Predictions of a model fitted to DFT (not simulated directly).

* rhombohedral BiFeO3 (space group R3c): ML-DFT-r2SCAN static dielectric constant κ 45
* monoclinic Pd3Zn3Si (space group C2/m): ML-DFT-r2SCAN bulk modulus 141 GPa
* Pd2Ge on BAs(001): ML-DFT-r2SCAN interface energy E_int 0.9 J m-2
* P-3m1 PtSe2(0001) on Pna21 CdP2(100), fit 2: ML-r²SCAN+rVV10 with HSE06 band edges (remark: this method failed a lab check) Schottky barrier Φ_n 1.6 eV